Machine-learning estimates, not calculations

P-421c Pd4Se(001) on P63/mmc Ta4AlC3(0001) by ML-estimated r²SCAN+rVV10 → work of separation per unit area 4.87 J/m2
Pm-3m ZrRh3(111) on Fm-3m AcH2(111) by ML-estimated r²SCAN+rVV10 → work of separation per unit area 2.58 J/m2
CoSn$_{2}$(100) deposited on Rh(111) by ML-estimated r²SCAN+rVV10 → work of separation per unit area 2.82 J/m2
I4/mcm Mo5Si3(110) on Pm-3m ScAl3(110) by ML-estimated r²SCAN+rVV10 → work of separation per unit area 3.06 J/m2